# Surrogate-model predictions (not first-principles results)

Task: estimate the ML-HSE06 result for Mg2Zn2Nb2O9 (P-3c1, #165).
Answer: estimated energy gap 4.87 eV

Q: What does ML-r²SCAN+rVV10 with HSE06 band edges give for Sn(100) deposited on quartz-structured GeO2(0001)?
A: The n-type Schottky barrier is 0.28 eV.

Task: estimate the ML-r²SCAN with HSE06 band edges result for a N-for-Ge substitution in BaCu2GeS4 (P3121, #152) (remark: further charges may be stable).
Answer: (0/-) thermodynamic transition level above the valence band edge 1.17 eV

Q: What does ML-r2SCAN give for a neutral Sr vacancy defect in SrAuZn2Ga (Imm2, #44) (Sr-rich regime)?
A: The formation energy is 3.29 eV.

Task: estimate the ML-r2SCAN result for Y5Ga2Sb5Se7S2 (R-3m, #166).
Answer: ωp 1.70 eV

Q: What does ML-r²SCAN+rVV10 give for Na(110) deposited on brookite-structured TiO2(001) (remark: this method failed a lab check)?
A: The work of separation is 1.25 J/m².

Task: estimate the ML-r²SCAN with HSE06's shift result for Hf0.81Ti0.19O2 glass (remark: a learned potential made the glass; this method failed a lab check).
Answer: estimated Tauc gap 4.32 eV

Task: estimate the ML-r²SCAN+rVV10 with HSE06 band edges result for Fm-3m BaO(100) on P42/mnm FeGa3(111), fit 2.
Answer: VBM of BaO relative to FeGa3 -1.91 eV

Q: What does an ML model of the study of adsorption in HSE06+D4 (starting from r²SCAN's structures) give for the (10-12) surface plane of CeGaAs (P63/mmc, #194)?
A: The adsorption energy of hydrogen from HSE06 with the D4 dispersion correction is -0.58 eV.

Q: What does an ML model of the study of a defect (r²SCAN+rVV10, against HSE06's band edges) give for a Cs-for-Ba substitution in CdBa4S5 (I-4m2, #119) (remark: further charges may be stable)?
A: The formation energy of the defect with the Fermi level at mid-gap, under growth conditions that favour it is 0.21 eV.

Q: What does ML-r²SCAN+rVV10 with HSE06 band edges give for an In vacancy defect in AgZn2InTe4 (I-42m, #121) (growth conditions most conducive to defect formation) (remark: further charges may be stable)?
A: The formation energy ΔEf with the Fermi level at the center of the bandgap is 1.58 eV.

Q: What does ML-r2SCAN give for Ra3Lu4O9 (R32)?
A: The effective mass of a hole (m*h) is 2.56 m_e.